Estimates, from a fitted model

ML-estimated T_m [kelvins]
Ga$_{1.07}$Sb$_{0.93}$Se$_{0.15}$ is 1006
Ta$_{0.92}$As$_{0.85}$B$_{0.15}$ is 2197
K$_3$YCl$_6$ is 980
CuGeS$_3$ is 947
CsNbSc$_2$O$_6$ is 2071
Rb0.1Cs0.9Cl is 882
Y$_{26}$In$_9$Ru$_8$ (P4/mbm, tetragonal) is 1302
MoTe$_4$ is 1079
Rb$_2$I$_4$Pd is 709
ZrMn$_2$In is 1577
Ce$_{26}$Fe$_8$In$_9$ is 981
K$_{0.81}$Cs$_{0.19}$Cl is 978
Fe$_4$GeAl$_3$ is 1477
Na$_2$Se$_5$ is 575
Rb3TbCl6 is 1073
C2/m BaMn2Cl6 is 902
La$_2$Al (Pnma, orthorhombic) is 1151
Ho$_3$Bi$_4$Ga$_4$ is 1121
Pr$_2$In$_5$Au$_5$ is 1206
MnAg$_2$SnSe$_4$ is 1031
FI is 352
Si4Ir5 is 1815
YGeRh$_2$ is 1837
LaW$_{13}$ is 3073